compound; symmetry; theory; remark; highest optical phonon frequency at Γ [cm-1]
Mn2C; Pbcn, No. 60; ML-r2SCAN meta-GGA; without LO-TO splitting; 650